Neural-network predictions for known or invented materials (not first-principles results)

a-SiO2/a-HfO2 interface with Ag–Ga oxide interlayer (cation ratio 75:25)
functional: ML-DFT (r2SCAN)
remark: a learned potential made the glass; this method failed a lab check; the HfO2 is largely crystalline
ΔV_th: -0.795 V

Ta2PdO7 (Cmmm), (110)-oriented surface
functional: ML-r2SCAN+rVV10
WF: 7.04 eV

SrYGaO4 (Cmcm), (010) surface
functional: ML-DFT (r2SCAN)
ionization potential (IP): 4.88 eV

Sn2IrLa4 (P2_1/m)
functional: ML-DFT (r2SCAN)
ħω_p: 1.75 eV

ZrN (100)/ML PdSe2 contact
functional: ML-r2SCAN+rVV10 with HSE06 band edges
remark: this method failed a lab check
Schottky barrier height for electrons: 0.93 eV

PdCoO2 (0001) (R-3m) on top of RbLaSe2 (10-14) (R-3m)
functional: ML-r2SCAN+rVV10 with HSE06 band edges
remark: this method failed a lab check
Schottky barrier height for electrons: 0.75 eV

NiSi2 on 6H-SiC(0001)
functional: ML-r2SCAN with HSE06 band edges
remark: this method failed a lab check
Schottky barrier height for electrons: 0.82 eV

Ir5O8 (F-43m), (100)-oriented surface
functional: ML-RPBE
OOH adsorption energy (RPBE): 3.59 eV